Calculated results with some random noise added

## α-Al2O3, Ge on the Al sublattice adjacent to Y on the Al sublattice
approximate HSE06 results
transition level for +1/-1 relative to the VBM: 5.38 eV